Values estimated by a neural network (not calculations):

According to ML-r2SCAN, amorphous Co66P34 (remark: a learned potential made the glass) has a ρ of 7.48 g/cc.
At the ML-r2SCAN+rVV10 level, amorphous Al2O3-SnO2 (molar ratio 34.2:65.8) (remark: a learned potential made the glass) shows a ρ of 5.19 g/cc.
At the ML-r2SCAN+rVV10 level, amorphous Bi2O3-SiO2-WO3 (molar ratio 22:42.7:35.4) (remark: a learned potential made the glass) shows a ρ of 5.72 g/cc.
According to ML-r2SCAN+rVV10, amorphous P45Te31Ge24 (remark: a learned potential made the glass) has a ρ of 4.37 g/cc.
According to ML-r2SCAN, amorphous Cu74Ge26 (remark: a learned potential made the glass) has a ρ of 8.08 g/cc.
At the ML-r2SCAN+rVV10 level, amorphous Ti63S25As12 (remark: a learned potential made the glass) shows a ρ of 4.74 g/cc.
According to ML-r2SCAN+rVV10, amorphous As42Hf40Al18 oxynitride with 43% N (remark: a learned potential made the glass) has a ρ of 6.75 g/cc.
At the ML-r2SCAN+rVV10 level, amorphous Ge14Hf51Se35 (remark: a learned potential made the glass) shows a ρ of 10.34 g/cc.
At the ML-r2SCAN+rVV10 level, amorphous Ni48Nb44Hf8 oxide (remark: a learned potential made the glass) shows a ρ of 5.42 g/cc.
At the ML-r2SCAN+rVV10 level, amorphous Sn68Zn23Cu9 oxide (remark: a learned potential made the glass) shows a ρ of 6.39 g/cc.
At the ML-r2SCAN+rVV10 level, amorphous Mg0.56Al0.23La0.21O0.62N0.4 (remark: a learned potential made the glass) shows a ρ of 3.99 g/cc.
According to ML-r2SCAN+rVV10, amorphous Sb64Sn20Hf16 oxide (remark: a learned potential made the glass) has a ρ of 6.44 g/cc.
According to ML-r2SCAN+rVV10, amorphous Al57Se23Si20 (remark: a learned potential made the glass) has a ρ of 3.33 g/cc.
At the ML-r2SCAN level, amorphous Co75Si17Ta8 (remark: a learned potential made the glass) shows a ρ of 9.23 g/cc.
At the ML-r2SCAN level, amorphous Zr83Sr17 (remark: a learned potential made the glass) shows a ρ of 5.52 g/cc.
At the ML-r2SCAN+rVV10 level, amorphous ZnO-WO3-GeO2 (molar ratio 56:25:19) (remark: a learned potential made the glass) shows a ρ of 5.68 g/cc.
At the ML-r2SCAN+rVV10 level, amorphous Zr58In35Se7 (remark: a learned potential made the glass) shows a ρ of 6.93 g/cc.
According to ML-r2SCAN+rVV10, amorphous Se61Te26Zn13 (remark: a learned potential made the glass) has a ρ of 4.89 g/cc.
According to ML-r2SCAN+rVV10, amorphous ZrO2-WO3 (molar ratio 57:43) (remark: a learned potential made the glass) has a ρ of 5.70 g/cc.
According to ML-r2SCAN+rVV10, amorphous N70B26Pt4 oxide (remark: a learned potential made the glass) has a ρ of 3.29 g/cc.
According to ML-r2SCAN+rVV10, amorphous Zr59Ba41 oxide (remark: a learned potential made the glass) has a ρ of 5.29 g/cc.
According to ML-r2SCAN+rVV10, amorphous Ni49Y31Ga20 oxide (remark: a learned potential made the glass) has a ρ of 5.39 g/cc.
According to ML-r2SCAN+rVV10, amorphous Al74Si26 oxynitride with 50% N (remark: a learned potential made the glass) has a ρ of 3.06 g/cc.
According to ML-r2SCAN+rVV10, amorphous ZrO2-Al2O3-HfO2-Y2O3 (molar ratio 76:14:7:2.9) (remark: a learned potential made the glass) has a ρ of 5.32 g/cc.